Estimated by a model fitted to DFT

formula, space group, case, theory, remark, result
monoclinic HfO₂, "P2₁/c, monoclinic", I–N complex (I_{O}–N_{O}), estimated HSE06, -, pair binding energy (isolated defects minus complex) for (I_{O}-N_{O})[4+] from I_{O}[+] + N_{O}[3+] 1 eV
quartz (SiO₂), "P3₂21, trigonal", Be–K complex (Beᵢ–Kᵢ), ML-HSE06, -, pair binding energy (isolated defects minus complex) for (Beᵢ-Kᵢ)[−] from Beᵢ[0] + Kᵢ[−] 0.64 eV
bixbyite Sc₂O₃, -, Mn–Li complex (Mn_{Sc}–Liᵢ), ML-predicted HSE06, -, pair binding energy (isolated defects minus complex) for (Mn_{Sc}-Liᵢ)[+] from Mn_{Sc}[0] + Liᵢ[+] 0.28 eV
Al2 O3, "R-3c, rhombohedral", "Srᵢ migration, corundum, +2 charge state", ML-predicted r²SCAN, -, migration barrier 2.99 eV
4H-SiC, P63mc, Br on Si's site next to interstitial Ni, surrogate HSE06, shallow levels aren't counted, (2+/+) double donor level above the valence band 1 eV
zinc-blende GaSb, F-43m, interstitial Cl next to interstitial H, ML-estimated HSE06, shallow levels aren't counted, (2+/0) transition level above the valence band 0.03 eV
O1 Zn1, -, Cl–Cr complex (Cl_{O}–Crᵢ), estimated HSE06, shallow levels aren't counted, (4+/3+) transition level above the valence band 0.15 eV
Hf1 O4 Zr1, "Pc, monoclinic", "Y–Mn complex (Y_{Zr}–Mnᵢ), an ordered alloy", ML-estimated HSE06, -, pair binding energy (isolated defects minus complex) for (Y_{Zr}-Mnᵢ)[−] from Y_{Zr}[−] + Mnᵢ[0] 0.16 eV
beta-Ga2O3, C2/m, "W on Ga's site next to interstitial vanadium (V, which isn't a vacancy)", ML-HSE06, shallow levels aren't counted, (+/0) donor level above the valence band 3.73 eV
Ge1 O2, "P3₁21, trigonal", "C–vacancy pair moving on the O sublattice, α-quartz, +2 charge state", ML-predicted HSE06, -, migration barrier 2.91 eV
Si, -, Cr–O complex (Cr_{Si}–Oᵢ), estimated HSE06, shallow levels aren't counted, (2+/+) double donor level above the valence band 0.2 eV
Ga1 N1, -, I–O complex (I_{N}–O_{N}), ML-estimated HSE06, shallow levels aren't counted, (3+/+) transition level above the valence band 2.44 eV